Output of a DFT surrogate for real and hypothetical materials

We ran ML-r²SCAN on La4SbP2Se (P2/m) and found that its electron-phonon resistivity at 300 K is 26.9 uOhm cm.
We ran ML-PBEsol on NaCl-type NpTe and found that its electron-phonon resistivity at 300 K is 22.3 uOhm cm.
When MgSc6GaPd4Ru (Amm2, no. 38) is calculated with ML-r²SCAN, the electron-phonon resistivity at 300 K is 33.6 uOhm cm.
When IrRh3C2O2 (Amm2) is calculated with ML-r²SCAN, the electron-phonon resistivity at 300 K is 17.4 uOhm cm.